ML estimates for known or invented materials

ML-DFT-r2SCAN run on 3C-SiC (110)/TaB2 interface finished: γ_int = 2.25 J m-2